Calculated results with some random noise added

| Crystal | System | Method | Pairing energy for ($\mathrm{V_{O}}$–$\mathrm{V_{O}}$)$^{-2}$ from $\mathrm{V_{O}}^{-1}$ + $\mathrm{V_{O}}^{-1}$ (positive = bound) [eV] |
|---|---|---|---|
| ferroelectric orthorhombic hafnium oxide | $\mathrm{V_{O}}$-$\mathrm{V_{O}}$ complex | approximate HSE | 0.44 |